Neural-network predictions (not first-principles results)

Task: estimate the ML-r2SCAN result for the AuIn2/β-Ga2O3 (001) interface.
Answer: interfacial energy 1.3 J/m²

Task: estimate the ML-r2SCAN result for the (100) face of LiMg6GaTe8 (F-43m, cubic).
Answer: surface energy γ 0.4 J/m²